Machine-learning estimates, not calculations

* face-centered cubic Rh (111)/cubic CoSi2 (111) stack: ML-r²SCAN+rVV10 W_sep 4.54 J m⁻²
* rhombohedral NaHoS2 (10-14)/antiferroelectric PbZrO3 (100) stack: ML-r²SCAN+rVV10 W_sep 0.83 J m⁻²
* CoAl(110) on RuO2(110) (rutile structure): ML-r²SCAN+rVV10 (remark: this method has passed no lab check, and failed one on pairs that react) W_sep 3.07 J m⁻²
* NiAl(110) on TaN-ended Ta2N(11−21) (ε-Fe2N structure): ML-r²SCAN+rVV10 (remark: this method has passed no lab check, and failed one on pairs that react) W_sep 3.42 J m⁻²